Source of all values: a machine-learned model estimating the named method's output, not calculations or measurements. Some random noise has been added.

Density functional theory with ML-predicted r2SCAN puts the interfacial dopant segregation energy for a single Zn interstitial located at the Si (001)/a-HfO2 boundary (remark: an idealized interface; a learned potential made the glass) at about -2.34 eV.
The table lists the ML-predicted r2SCAN+rVV10 impurity-modified work of separation for SnO2 (110) covered first with 1.0e15 N atoms per square centimetre and then with Al (111) (remark: this method failed a lab check: a work of adhesion's change between two substrates) as about 2.8 J/m2.
Entry for a single Mn interstitial at the interface of Si (110) with an overlayer of NiGe (MnP type) (remark: an idealized interface): ML-predicted r2SCAN segregation energy (energy change on moving the dopant from inside the semiconductor to its most stable interface site) = -1.8 eV.
The table lists the ML-predicted r2SCAN relaxed separation energy per unit area for the Au (001)-on-rutile-type GeO2 (100) interface carrying a sheet density of 1.2e15 B atoms per cm² (remark: not checked against measurements) as 0.9 J/m2.
Method: ML-predicted HSE06; property: binding energy (positive if they attract) (between neutral defects); structure: H in an interstitial position next to Hf in an interstitial position (H_i–Hf_i) in cubic In2O3; value: 0.3 eV.
As for PtGe2 on Ge (111) with the Sn-on-Ge substitution at the interface (remark: an idealized interface), the bulk-to-interface segregation energy with ML-predicted r2SCAN comes out at 0.05 eV.
